Calculated results with some random noise added

Q: What does approximate HSE06 give for the first-neighbour pair formed by Li at a site normally held by Ga and a single Ca atom replacing Ga in β-Ga2O3 (remark: the host may rearrange around Ca_Ga–Li_Ga(+1))?
A: The E(+1/0) − E_VBM is 0.6 eV.

Task: estimate the approximate HSE06 result for the 1NN complex of C on the N sublattice with a single Ca atom replacing Ga in wurtzite GaN [P63mc].
Answer: transition level for -1/-2 relative to the VBM 2.71 eV

Q: What does approximate HSE06 give for germanium substituting for aluminum next to an O_N substitution in wurtzite AlN [P63mc]?
A: The 0/-2 level relative to the VBM is 5.66 eV.

Q: What does approximate HSE06 give for a vacancy on the yttrium site beside nitrogen substituting for oxygen in cubic Y2O3?
A: The transition level above valence band (+4/+2) is 1.02 eV.